Neural-network predictions for possibly hypothetical materials.

melt-quenched amorphous 24.8Y2O3-24.8Al2O3-40SiO2-10.4Ta2O5 (mol%) by ML-DFT-r2SCAN (remark: a learned potential made the glass) -> formation energy per atom -3.27 eV/atom
melt-quenched amorphous Si0.85Y0.1Ti0.05O1.016N0.623 by ML-DFT-r2SCAN (remark: a learned potential made the glass) -> formation energy per atom -2.22 eV/atom
melt-quenched amorphous Si0.64Ta0.29Sr0.07O1.081N0.663 by ML-DFT-r2SCAN (remark: a learned potential made the glass) -> formation energy per atom -2.15 eV/atom
melt-quenched amorphous Si0.65Al0.29Y0.06O1.396N0.286 by ML-DFT-r2SCAN (remark: a learned potential made the glass) -> formation energy per atom -2.65 eV/atom
melt-quenched amorphous Si0.8Mg0.2O1.377N0.282 by ML-DFT-r2SCAN (remark: a learned potential made the glass) -> formation energy per atom -2.54 eV/atom
amorphous Al42Si37Sr21 oxide by ML-DFT-r2SCAN (remark: a learned potential made the glass) -> formation energy per atom -3.13 eV/atom
melt-quenched amorphous Ge35As12Si5Se48 by ML-r²SCAN+D3 (remark: a learned potential made the glass) -> formation energy per atom -0.12 eV/atom
melt-quenched amorphous 49.7SiO2-18.3Al2O3-23.7TiO2-8.3MgO (mol%) by ML-DFT-r2SCAN (remark: a learned potential made the glass) -> formation energy per atom -3.01 eV/atom